Q: What does ML-r2SCAN+rVV10 with HSE06 band edges give for a Pt(100) contact to single-layer SnSe2 (remark: this method failed a lab check)?
A: The n-type Schottky barrier is 0.16 eV.

Q: What does ML-r2SCAN give for cubic Cu-In-Ga compound Cu4InGa [F-43m]?
A: The compression modulus is 123 GPa.

Q: What does ML-r2SCAN with HSE06 band edges give for the V_Sb defect in trigonal sodium dysprosium antimonide (Na3DySb2) [P-3m1] (remark: further charges may be stable; 4f levels left out)?
A: The ε(+1/0) − Ev is 0.42 eV.

Task: estimate the ML-r2SCAN result for the (0001) rhombohedral Ca-Mg-Ga compound Ca4MgGa2 surface [R-3m].
Answer: H2O adsorption energy (r2SCAN) -0.74 eV

Q: What does ML-r2SCAN give for the a-SiO2/a-HfO2 heterostructure with a ternary oxide interlayer of 75 cation% La and 25 cation% Cs (remark: a learned potential made the glass; this method failed a lab check; the HfO2 is largely crystalline)?
A: The Vth shift is -0.960 V.

Task: estimate the ML-r2SCAN+rVV10 result for P63/mmc Ti3SiC2(10-12) on R-3m Al4C3(0001) (remark: this method failed a lab check).
Answer: interfacial work of separation 1.65 J m⁻²

Task: estimate the ML-r2SCAN result for monoclinic SnPO4Cl [C2/c].
Answer: effective hole mass 3.7 m0

Q: What does ML-HSE06 give for the H_i defect in orthorhombic SrVO5SeF [Pbca] (remark: further charges may be stable)?
A: The ε(+1/0) − Ev is 2.35 eV.

Q: What does ML-r2SCAN with HSE06 band edges give for AlN(000-1) contacted by HfC (remark: this method failed a lab check)?
A: The n-type Schottky barrier is 1.25 eV.

Q: What does ML-HSE06 give for orthorhombic ZnSiGe2PbS8 [Cmc2_1]?
A: The high-frequency relative permittivity is 5.76.

Q: What does ML-r2SCAN give for the a-SiO2/a-HfO2 heterostructure with a ternary oxide interlayer of 75 cation% P and 25 cation% Nd (remark: a learned potential made the glass; this method failed a lab check; the HfO2 is largely crystalline)?
A: The Vth shift is -0.495 V.

Q: What does ML-r2SCAN give for a-Co0.62B0.12P0.26 (remark: a learned potential made the glass)?
A: The energy of formation from the elements is -0.19 eV per atom.

Task: estimate the ML model of the study of adsorption in HSE06+D4 (starting from r2SCAN's structures) result for the (110) orthorhombic Pd-Pt compound Pd2Pt surface [Immm].
Answer: H adsorption energy (HSE06+D4) -0.81 eV

Q: What does ML-r2SCAN give for monoclinic Ba-La-Ga-Sn compound Ba3LaGa2Sn8 [P2_1/m]?
A: The compression modulus is 41.3 GPa.

Q: What does ML-r2SCAN give for monoclinic TiTl2Sb2S6 [C2/m]?
A: The me* is 2.21 m0.

Q: What does ML-r2SCAN give for cubic GaTlNaCsF6 [F-43m]?
A: The high-frequency relative permittivity is 2.55.